Properties predicted by machine learning.

Ge2SbZr5 (space group P21/m, #11) by ML-r²SCAN => resistivity ρ at 300 K 63 μΩ·cm
CSiZr3 (space group Cmcm, #63) by ML-r²SCAN => resistivity ρ at 300 K 32.7 μΩ·cm
Dy3Y2Ge3 (space group P-62m) by ML-r²SCAN => resistivity ρ at 300 K 114 μΩ·cm
AlTi8 (space group P2/m, #10) by ML-r²SCAN => resistivity ρ at 300 K 128 μΩ·cm
Mg3Pt4Sc (space group Pmma, #51) by ML-PBEsol + spin-orbit coupling => resistivity ρ at 300 K 7.1 μΩ·cm
Zn7In6Au10 (space group P1) by ML-r²SCAN => resistivity ρ at 300 K 19.0 μΩ·cm
CdHg4Se5 (space group P3m1, #156) by ML-r²SCAN => resistivity ρ at 300 K 84 μΩ·cm
CNTa2Ti4 (space group Cm, #8) by ML-r²SCAN => resistivity ρ at 300 K 48 μΩ·cm
CoOsRe3 (space group P21/m, #11) by ML-r²SCAN => resistivity ρ at 300 K 36.2 μΩ·cm
MoOs3Sc2 (space group P-3m1, #164) by ML-r²SCAN => resistivity ρ at 300 K 11.8 μΩ·cm
Eu5GeSe5 (space group Pmm2, #25) by ML-r²SCAN => resistivity ρ at 300 K 66 μΩ·cm
Ni2Pt3Ta4 (space group Cmmm, #65) by ML-r²SCAN => resistivity ρ at 300 K 26.8 μΩ·cm
Be2CGaTa3 (space group Fd-3m, #227) by ML-r²SCAN => resistivity ρ at 300 K 130 μΩ·cm
AuCu2Sb (space group R-3m, #166) by ML-r²SCAN => resistivity ρ at 300 K 13.9 μΩ·cm
Y3ThCrFe2Ge4 (space group F-43m) by ML-r²SCAN => resistivity ρ at 300 K 135 μΩ·cm
MgTa (space group Pmma, #51) by ML-r²SCAN => resistivity ρ at 300 K 28.6 μΩ·cm